# Estimates from a network trained on simulations

With ML-DFT-HSE06, we obtain for glassy Ge₈Sb₅Te₇₁S₁₆ (at.%) (remark: a learned potential made the glass) an estimated electronic gap not counting tail states of 1.29 eV. With ML-PBEsol with spin–orbit coupling, we obtain for NiAg2 (space group Immm) an electron-phonon resistivity at 300 K of 4.25 μΩ-cm. Calculations on LiK₂In₃F₁₂ (space group R3̄m) with ML-DFT-r2SCAN yield a shear modulus G of 19.7 GPa. Calculations on Ba₅Sr₁₀Ge₃P₆ (space group I4̄) with ML-DFT-r2SCAN yield an estimated band gap Eg of 0.80 eV. With ML-DFT-r2SCAN, we obtain for the (0001) surface plane of Rb₃Na(CO₃)₂ (space group P3̄m1) a γ_surf of 0.28 J/m^2. Calculations on glassy Ge₄Si₂₉Te₅₈S₉ (at.%) with ML-r2SCAN+rVV10 (remark: a learned potential made the glass) yield a formation energy E_f of -0.05 eV per atom. With ML-r2SCAN+U, we obtain for NiMnO₃ (space group P6₃cm) a conduction-band effective mass of 2.24 m0. Calculations on Cr(110) on Bi2O3(010) (bismite structure) with ML-r2SCAN+rVV10 with HSE06 band edges yield an n-type Schottky barrier of 0.90 eV. With ML-r2SCAN+rVV10, we obtain for amorphous In69Hf13As10Si8 oxide (remark: a learned potential made the glass) a Young's modulus of 104 GPa. Calculations on the graphite–GeS monolayer interface with ML-r2SCAN+rVV10 with HSE06 band edges (remark: this method failed a lab check) yield an n-type Schottky barrier of 1.55 eV. Calculations on the Coᵢ defect in CuCo₂InS₄ (space group I4̄2m) with ML-DFT-HSE06 (remark: further charges may be stable) yield a (0/1+) charge transition level above the VBM of 1.48 eV. With ML-DFT-HSE06, we obtain for the (120) surface of Nd2PtO4 (space group Cmce) (from the bulk band edges) (remark: 4f levels left out) an ionisation energy of 5.25 eV. Calculations on SbO(PO₄) (space group P1̄) with ML-DFT-r2SCAN yield a clamped-ion permittivity ε∞ computed with the r2SCAN functional of 3.02. With ML-r2SCAN+rVV10, we obtain for R-3m RbNdSe2(0001) on P63mc InN(11-20) (remark: this method failed a lab check) an interface separation energy of 0.34 J/m^2. With ML-DFT-HSE06, we obtain for W on Sc's site in Sc7Zn6W3N17 (space group Pmn21) (remark: further charges may be stable) a (0/1+) charge transition level above the VBM of 2.61 eV. Calculations on amorphous Si57Zr23Mg11Al9 oxynitride with 28% N with ML-r2SCAN+rVV10 (remark: a learned potential made the glass) yield a mass density ρm of 3.43 g/cm^3. Calculations on the (100) surface plane of Cs₂NbSeI₅ (space group I4mm) with ML-BEEF-vdW, on RPBE's structures yield an E_ads(H) from BEEF-vdW of 0.27 eV. With ML-DFT-r2SCAN, we obtain for Sc16SiSn2As3S8 (space group Cmmm) a B0 of 90 GPa. Calculations on La₃Ru₂In₄ (space group P6₃/mmc) with ML-DFT-r2SCAN yield a shear modulus G of 30.7 GPa. With ML-DFT-HSE06, we obtain for KLi₁₃Ra₇Ba₁₄Hg₇As₁₄S₁₄ (space group P3) an estimated band gap Eg of 1.41 eV. With ML-r2SCAN+rVV10 with HSE06 band edges, we obtain for Fm-3m BaF2(111) on I41/a BaMoO4(112) a valence band offset ΔEv (positive if lower in BaMoO₄) of -1.36 eV. Calculations on GeSO4·5H2O (space group P-1) with ML-r2SCAN+rVV10 yield a conduction-band effective mass of 0.65 m0. Calculations on PtN₄H₁₂Br₄ (space group C2/m) with ML-r2SCAN+U+rVV10 yield an estimated band gap Eg of 2.04 eV. With ML-DFT-r2SCAN, we obtain for Mg₆RhGa₂ (space group Immm) a plasma frequency ωp of 4.15 eV. With ML-r2SCAN+rVV10, we obtain for glassy Si₀.₅₇Nb₀.₄₃O₂.₀₅₃N₀.₁₀₈ (remark: a learned potential made the glass) a mass density ρm of 3.15 g/cm^3. With ML-r2SCAN with hybrid band edges, we obtain for the a-Pr₀.₅Y₀.₅O₁.₅N₀.₁₇/4H-SiC interface (remark: a learned potential made the glass; this method failed a lab check; 4f levels left out) a conduction band offset ΔEc (positive if lower in 4H-SiC) of 0.01 eV. With ML-DFT-r2SCAN, we obtain for Mo₃Rh on top of a-HfO₂, with 2 O/nm² at the interface (remark: a learned potential made the glass) a rigid work of separation of 2.91 J/m^2. With ML-r2SCAN+rVV10, we obtain for LaGaO₃(110) deposited on BaTiF₆(112̄0) (remark: this method failed a lab check) an interface separation energy of 0.79 J/m^2. Calculations on Al dissolved in Pt at 900 K with ML-DFT-r2SCAN yield a Gibbs free energy of grain boundary segregation of 0.01 eV. Calculations on KTlSe₃ (space group P4̄c2) (at 300 K) with ML-r2SCAN+rVV10 yield an isotopically pure κph of 0.43 W/m·K. With ML-r2SCAN+rVV10 with HSE06 band edges, we obtain for a NiAl(110)/MgTiO₃(101̄4) stack an n-type Schottky barrier of 1.00 eV. Calculations on Tl2Ti2O7 (space group P21/m) with ML-DFT-r2SCAN yield a shear modulus G of 44.3 GPa.